{"formula": "monoclinic La3Sc2AsS6", "sg": "P2_1/c", "case": "(010)-oriented surface", "xc": "ML-RPBE", "N adsorption energy (RPBE) [eV]": 1.0}
{"formula": "3C-SiC(110) with a Hf3Rh5 overlayer", "xc": "ML-r2SCAN with HSE06 band edges", "remark": "this method failed a lab check", "electron barrier height [eV]": 0.7}
{"formula": "PaMnNiAg2PdF12", "sg": "C2/c", "xc": "ML-r2SCAN+U", "CBM effective mass [m₀]": 16}
{"formula": "CaAcAlTiO6", "sg": "P42/mmc", "xc": "ML-PBE0", "remark": "without LO-TO splitting", "maximum zone-center phonon frequency (no LO-TO splitting) [1/cm]": 836}
{"formula": "amorphous La0.9Al0.1O0.91N0.39 on GaN", "xc": "ML-r2SCAN with hybrid band edges", "remark": "a learned potential made the glass; this method failed a lab check", "conduction band lineup (La0.9Al0.1O0.91N0.39 measured from GaN) [eV]": 0.7}
{"formula": "cubic manganese(II) fluoride", "sg": "Pa-3", "case": "(110)-oriented surface", "xc": "ML-r2SCAN", "surface energy [J m-2]": 0.7}
{"formula": "tetragonal Mg5Rh2Pd", "sg": "P4mm", "case": "neutral Rh vacancy (V_Rh), Rh-rich", "xc": "ML-r2SCAN", "defect formation enthalpy ΔH_f [eV]": 1.2}
{"formula": "triclinic LuSb3Ag4W8O32", "sg": "P-1", "case": "(013)-oriented surface", "xc": "ML-r2SCAN", "valence band maximum below the vacuum level [eV]": 6.7}
{"formula": "monoclinic Cu28Ni3Ge5", "sg": "Cm", "case": "(001)-oriented surface", "xc": "an ML model of the study of adsorption in HSE06 (starting from r2SCAN+rVV10's structures)", "HSE06 adsorption energy of O [eV]": 1.1}
{"formula": "orthorhombic WRu2", "sg": "Cmcm", "case": "(041)-oriented surface", "xc": "ML-r2SCAN", "electron work function [eV]": 4.6}
{"formula": "AgSbO3/PbTixGe1−xO3 (x = 0.25) grown on BaTiO3(001)", "xc": "an ML model of a dielectric-dependent hybrid+SOC", "remark": "this method failed a lab check", "conduction band lineup (PbTi0.25Ge0.75O3 measured from AgSbO3) [eV]": 1.9}
{"formula": "KNbO3/KTaxNb1−xO3 (x = 0.75) grown on PrScO3(001)", "xc": "an ML model of a dielectric-dependent hybrid+SOC", "remark": "this method failed a lab check", "valence band lineup (KNbO3 measured from KTa0.75Nb0.25O3) [eV]": 0.2}
{"formula": "rhombohedral BaY2O", "sg": "R-3m", "case": "(11-26)-oriented surface", "xc": "ML-r2SCAN", "electron work function [eV]": 2.5}
{"formula": "InxGa1−xAs (x = 0.125)/InxGa1−xP (x = 0.4375) grown on InP(001)", "xc": "ML-HSE06+SOC", "remark": "this method failed a lab check", "conduction band lineup (In0.4375Ga0.5625P measured from In0.125Ga0.875As) [eV]": 0.4}
{"formula": "orthorhombic Zr3Mn12Te2Mo3O39", "sg": "Pca2_1", "xc": "ML-HSE06", "ε_inf": 5.2}
{"formula": "TiCa6O8", "sg": "F-43m", "xc": "ML-r2SCAN", "predicted E_gap [eV]": 4.2}
{"formula": "Ca5C2N6", "sg": "C2/c", "case": "(110) surface", "xc": "ML-r2SCAN", "surface energy [J m-2]": 0.9}
{"formula": "largely disordered Al3Ir/a-Al2O3 gate stack", "xc": "ML-r2SCAN", "remark": "a learned potential made the glass", "unrelaxed work of separation [J m-2]": 2.3}
{"formula": "cubic Sc2CoAu", "sg": "Fm-3m", "xc": "ML-r2SCAN", "shear elastic modulus [GPa]": 53}
{"formula": "crystalline Ti3IrC4/a-HfO2 gate stack, with 7 interfacial O atoms per nm²", "xc": "ML-r2SCAN", "remark": "a learned potential made the glass", "unrelaxed work of separation [J m-2]": 3.2}
{"formula": "orthorhombic MnScInS3", "sg": "Cmcm", "case": "(130)-oriented surface, from the bulk band edges", "xc": "ML-r2SCAN", "valence band maximum below the vacuum level [eV]": 4.9}
{"formula": "InGaAs2(001) with a Re3B overlayer", "xc": "ML-r2SCAN", "interfacial energy σ [J m-2]": 1.8}
{"formula": "triclinic Si2As2S7", "sg": "P-1", "case": "(001)-oriented surface", "xc": "ML-r2SCAN", "valence band maximum below the vacuum level [eV]": 6.4}
{"formula": "rhombohedral magnesium orthotellurate", "sg": "R-3", "case": "substitutional Sb impurity at the Te site (Sb_Te), defect formation energy minimized over growth conditions", "xc": "ML-r2SCAN with HSE06 band edges", "remark": "further charges may be stable", "formation energy (E_F = E_g/2) [eV]": 0.5}